Estimated by a model fitted to DFT

ML-estimated r²SCAN+rVV10 run on antifluorite Ir2P(110) covered by hexagonal Pt2Ge(10-11) finished: work of separation = 3.2 J/m²
ML-estimated r²SCAN+rVV10 run on cubic PbS(111) covered by hexagonal Zr5Ge3(0001) (remark: this method failed a lab check: work of separation) finished: work of separation = 2.3 J/m²
ML-estimated r²SCAN+rVV10 run on R-3 MnTiO3(0001) on P63mc CuI(0001)B finished: work of separation = 0.5 J/m²
ML-estimated r²SCAN+rVV10 run on cubic LaZn(100) covered by tetragonal BaNb4O6(100) finished: work of separation = 2.3 J/m²
ML-estimated r²SCAN+rVV10 run on B2 TbMg(100) covered by rhombohedral HgIn(01-12) finished: work of separation = 2.4 J/m²
ML-estimated r²SCAN+rVV10 run on P63/mmc WS2(0001) on F-43m AlAs(111)A finished: work of separation = 0.4 J/m²
ML-estimated r²SCAN+rVV10 run on Au(111) on MgO(110) (rock salt structure) (remark: this method failed a lab check: a work of adhesion's change between two substrates) finished: work of separation = 1.3 J/m²
ML-estimated r²SCAN+rVV10 run on rhombohedral BaTiF6(01-12) covered by cubic YB6(110) (remark: this method failed a lab check: work of separation) finished: work of separation = 1.1 J/m²